# Estimates from a network trained on simulations for materials that may not exist (not first-principles results)

With ML-DFT-r2SCAN, we obtain for CoMg on amorphous SiO2 (remark: a learned potential made the glass; this method failed a lab check) an effective work function (EWF) of 3.3 eV.